These calculated values have been blurred a little, so none is exact.

Method: approximate DFT-HSE06; property: migration barrier (along [0 0 1]); structure: Pd_i migration in Si3N4 (P63/m, no. 176, β-phase, q=0); value: about 0.1 eV.
The entry for a-Ti0.50Ge0.50/Ge interface model 2 with Sb_Ge in plane 3 (site 1, 4 Ge in the first shell) records the approximate r²SCAN (VASP, unrelaxed) shift of the electron barrier as -0.66 eV.
Applied to B substituting for Ge in the amorphous Ti0.50(Si,Ge)0.50 contact film on Si0.5Ge0.5 (site 5 with 2 Ti, 2 Ge and 2 Si neighbors, wide sample 9), approximate r²SCAN (VASP, relaxed, k points: 3) gives the shift of the electron barrier as about -0.15 eV.
For the binding energy (positive if they attract) (Zn_In(+1) + Zn_In(+1) → Zn_In–Zn_In(+2)) of Zn on the In site adjacent to Zn on the In site in bixbyite In2O3 (Ia-3, no. 206) (remark: the host may rearrange around Zn_In–Zn_In(+2); the host may rearrange around Zn_In(+1)), approximate DFT-HSE06 yields about 0.87 eV.
Question: For Pnma CaH2(001) on R-3 CrI3(0001), what is the conduction offset (film less substrate) in approximate r²SCAN+rVV10 with HSE06 band edges? Answer: 3.44 eV.
Note that the approximate DFT-HSE06 transition level above valence band (-3/-4) for Ge on the Al site adjacent to a N vacancy in w-AlN (remark: Ge_Al–v_N(-4) may not be converged; a lower state of Ge_Al–v_N(-3) may be missing) is about 5.78 eV.
